The (10-12) surface of ZnSiTeO6 [P321] was studied in ML-r²SCAN, where its surface energy equals 1.18 J/m2.

Within ML-r²SCAN, a (1-10)-oriented triclinic AuPS4 surface [P-1] is found to have a surface energy of 0.06 J/m2.

Within ML-r²SCAN+rVV10, a (103)-oriented tetragonal Ba4Na4TeSe3F4 surface [P4/nmm] is found to have a surface energy of 0.61 J/m2.

Within ML-r²SCAN+rVV10, the (101) surface of Na4Nb11Pd18 [P4/nmm] is found to have a surface energy of 1.70 J/m2.

a (011)-oriented α-MgSO4 surface was studied in ML-r²SCAN+U+rVV10, where its surface energy equals 0.71 J/m2.

a (100)-oriented orthorhombic MoOBr2 surface [Immm] was studied in ML-r²SCAN+rVV10, where its surface energy equals 0.20 J/m2.

a (100)-oriented orthorhombic NaB3O5 surface [Pna21] was studied in ML-r²SCAN, where its surface energy equals 0.77 J/m2.

Within ML-r²SCAN, a (001)-oriented orthorhombic Be37Si5P26 surface [C222] is found to have a surface energy of 0.85 J/m2.

a (110)-oriented tetragonal HfNb4Sb4 surface [I4/m] was studied in ML-r²SCAN, where its surface energy equals 0.75 J/m2.

a (001)-oriented tetragonal MnY2O4 surface [I41/amd] was studied in ML-r²SCAN, where its surface energy equals 1.07 J/m2.

Within ML-r²SCAN, a (-111)-oriented triclinic K4GeO4 surface [P-1] is found to have a surface energy of 0.38 J/m2.

Within ML-r²SCAN, a (110)-oriented orthorhombic Ca2PoTe4RuO3 surface [Pmmm] is found to have a surface energy of 0.29 J/m2.